At the ML-r²SCAN level, orthorhombic Mo2C shows a shear modulus of elasticity of 153 GPa.
According to ML-r2SCAN+rVV10, TcAlPt2 in P3m1 has a shear modulus of elasticity of 86 GPa.